These calculated values have been blurred a little, so none is exact

wurtzite GaN, complex of the N interstitial and Fe substituting for Ga at nearest-neighbour separation
functional: approximate HSE06
equilibrium binding energy at the conduction band's bottom: 0.53 eV

silicon, Sn substituting for Si in the first coordination shell of the Si vacancy
functional: approximate HSE06
(+1/0) level measured from the valence band maximum: 1.04 eV

monoclinic HfO2 in P21/c, Sr on Hf's site next to Zr on Hf's site
functional: approximate HSE06
remark: the host may rearrange around Sr_Hf(0)
binding energy for Sr_Hf(0) + Zr_Hf(0) → Sr_Hf–Zr_Hf(0): -0.68 eV

monoclinic ZrO2, Ge_Zr-Sr_Zr pair
functional: approximate HSE06
remark: the host may rearrange around Ge_Zr–Sr_Zr(+1); a lower state of Ge_Zr–Sr_Zr(+1) may be missing; the host may rearrange around Ge_Zr–Sr_Zr(0)
+1/0 charge-state transition energy above the VBM: 0.22 eV

bulk 2H-MoS2, O on interstitial sites carrying total charge 0
functional: approximate HSE06
energy barrier for diffusion (excluding formation) (within the (0 0 1) plane): 2.3 eV

β-Si3N4, Mg occupying one Si site next to Ti occupying one Si site
functional: approximate HSE06
remark: some electrons of Mg_Si–Ti_Si(-3) may be the host's own
transition level below conduction band (-2/-3): 0.43 eV

β-Ga2O3, substitutional Ge on the Ga site in the first coordination shell of a single Ti atom replacing Ga
functional: approximate HSE06
+2/+1 charge-state transition energy above the VBM: 3.36 eV

HfZrO4 in Pc, C on O's site next to F on O's site, an ordered alloy
functional: approximate HSE06
remark: the host may rearrange around C_O–F_O(+5)
+5/+3 ionization level above the VBM: 2.67 eV

zinc-blende InP, nearest-neighbor pair of the In vacancy and Sn in place of one In atom
functional: approximate HSE06
remark: Sn_In–v_In(0) can rearrange into a lower defect; Sn_In–v_In can rearrange into a lower defect; v_In can rearrange into a lower defect
binding energy of the 0 complex: 0.3 eV

zinc-blende GaP, Si replacing a Ga atom next to Te substituting for P
functional: approximate HSE06
binding energy associated with Si_Ga(+1) + Te_P(+1) + 2 e⁻ → Si_Ga–Te_P(0): 0.6 eV

germanium, aluminum in place of one germanium atom next to substitutional silicon on the germanium sublattice
functional: approximate HSE06
binding energy evaluated at the conduction band's bottom: -0.37 eV

4H-SiC, Mg_Si-P_C complex
functional: approximate HSE06
binding energy (positive if they attract) (Fermi level at mid-gap): 1.14 eV